Source of all values: a machine-learned model estimating the named method's output, not calculations or measurements. Some random noise has been added.

Applied to K (110) on B-terminated Ta₂B (001) with 1.0e15 atoms/cm² of Ti trapped beneath the film (remark: not checked against measurements), ML-estimated r2SCAN meta-GGA gives the relaxed work of separation as 0.7 J m-2.
System: Hf_i–Mn_Ge in diamond-cubic Ge; functional: ML-estimated HSE06 hybrid DFT; binding energy (positive if they attract) (between neutral defects): 2.41 eV.
The short answer is that the ML-estimated r2SCAN+rVV10 relaxed work of separation (cost per unit area of detaching the film, with the impurity on the more favourable face) for an interface holding 10.0 atoms of C per square nanometre between Re (0001) and AlN (11-20) (remark: this method failed its lab check) is 2.50 J m-2.
For the binding energy (positive if they attract) (between neutral defects) for the Ta_i–Co_i pair in zincblende Si0.5Ge0.5 (F-43m, No. 216, ordered arrangement of the alloy atoms), the ML-estimated HSE06 hybrid DFT value is 1.2 eV.
For the work of separation (relaxed, with the impurity staying on whichever surface gives the lower energy) for the In (101)/Sr-terminated SrVO₃ (001) boundary decorated with Mn at 3/4 monolayer coverage (remark: this method has passed no lab check, and failed one on pairs that react), the ML-estimated r2SCAN+rVV10 value is 0.68 J m-2.
The ML-estimated HSE06 hybrid DFT sequential binding energy (energy with which the preformed neutral cluster holds one further neutral interstitial) for the complex formed when interstitial Mo joins a monovacancy with one As substituted in its first shell in diamond-cubic germanium (Fd-3m) is 3.5 eV.
